According to an ML model of a dielectric-dependent hybrid + SOC, La0.5Bi0.5Al0.75Sc0.25O3/PbSnO3 on CaTiO3(001) (remark: this method failed a lab check) has a valence band lineup (La0.5Bi0.5Al0.75Sc0.25O3 measured from PbSnO3) of -0.22 eV.
According to ML-r2SCAN+rVV10, Te6W4SeO (I4/mmm) has a rigidity modulus of 33.4 GPa.
According to ML-r²SCAN, a-Si0.51Mg0.49O1.51 (remark: a learned potential made the glass) has a predicted E_gap (incl. tail states) of 4.26 eV.
At the ML-r²SCAN level, the (110) face of Bi6Mo2O15 (Ccc2) shows a surface energy γ of 0.43 J/m².
At the ML-r²SCAN level, Sr2ZnTeO6 (Fm-3m) shows a bulk modulus B_0 of 144 GPa.
According to ML-r2SCAN with hybrid band edges, amorphous Ta0.7B0.3O2.2 on monolayer WS2 (remark: a learned potential made the glass; this method failed a lab check) has a conduction band offset (Ta0.7B0.3O2.2 minus WS2) of 0.73 eV.
According to ML-r2SCAN+rVV10, bilayer Bi2S3 (group 2) (remark: this method failed a lab check) has a work of adhesion of 0.271 J/m².
At the ML-r²SCAN level, CaIr2Be2 (C2/m) shows a bulk modulus B_0 of 105 GPa.
According to ML-HSE06, amorphous Sb60La40 oxide (remark: a learned potential made the glass) has a predicted E_gap (incl. tail states) of 4.11 eV.
At the ML-r2SCAN+rVV10 with HSE06 band edges level, the I4/mmm In(101)/Pnnm In4Se3(010) contact (remark: this method failed a lab check) shows an electron barrier height of 0.11 eV.
At the ML-r²SCAN level, the (001) face of ZnZr3Ru4 (P4mm) shows a surface energy γ of 2.10 J/m².
At the ML-r²SCAN level, the interface between Zr3Si2 and c-BN(001) shows a specific interfacial energy of 3.39 J/m².
According to ML-PBEsol + SOC, Hf2Ni (I4/mcm) has a bulk resistivity at room temperature of 110 micro-ohm cm.
According to ML-r²SCAN, amorphous silicon titanium oxynitride (Si0.96Ti0.04O1.455N0.364) (remark: a learned potential made the glass) has a predicted E_gap (incl. tail states) of 2.53 eV.
According to ML-HSE06 + SOC, the In0.25Ga0.75As0.8125P0.1875/CdSSe (Se fraction 0.1875) heterojunction grown on GaAs(001) (remark: this method failed a lab check) has a valence band lineup (In0.25Ga0.75As0.8125P0.1875 measured from CdS0.8125Se0.1875) of 1.13 eV.
According to ML-r²SCAN, the (010) face of La4Zn2Sn3O12 (C2/m) (from the bulk band edges) has an E_vac − E_VBM of 4.13 eV.